Learned estimates of DFT results for real and hypothetical materials:

MgZnTe2 [I-42d], interstitial Zn by ML-r2SCAN+rVV10 with HSE06 band edges (remark: further charges may be stable) => (0/1+) thermodynamic transition level above the valence band edge 1.63 eV
triclinic Ta2Se9 [P-1], substitutional Br impurity at the Se site (Br_Se) by ML-HSE (remark: further charges may be stable) => (0/1+) thermodynamic transition level above the valence band edge 0.27 eV
monoclinic In6Se7 [P2_1/m], substitutional F impurity at the Se site (F_Se) by ML-HSE (remark: further charges may be stable) => (0/1+) thermodynamic transition level above the valence band edge 0.30 eV
tetragonal rubidium tetrafluoroaluminate [P4/mbm], F monovacancy (V_F) by ML-r2SCAN with HSE06 band edges (remark: further charges may be stable) => (0/1+) thermodynamic transition level above the valence band edge 7.40 eV
cubic ordered Mg0.25Cd0.75O [P-43m], substitutional Li impurity at the Mg site (Li_Mg) by ML-DD-RSH-CAM (remark: further charges may be stable) => (0/1+) thermodynamic transition level above the valence band edge 1.20 eV
monoclinic Mg3Te2Se [Cc], substitutional F impurity at the Te site (F_Te) by ML-r2SCAN+rVV10 with HSE06 band edges (remark: further charges may be stable) => (0/1+) thermodynamic transition level above the valence band edge 2.41 eV
chalcopyrite silver aluminum telluride, Te interstitial (Te_i) by ML-DD-RSH-CAM (remark: further charges may be stable) => (0/1+) thermodynamic transition level above the valence band edge 0.41 eV
Sr3CaO4 [Cmmm], Cl on O's site by ML-HSE (remark: further charges may be stable) => (0/1+) thermodynamic transition level above the valence band edge 4.84 eV